Output of a DFT surrogate for known or invented materials.

compound & symmetry & method & reflectance below the gap \\
\hline
AsB$_3$O$_{16}$Sr$_4$Y$_4$ & Cm & ML-r2SCAN meta-GGA & 0.089 \\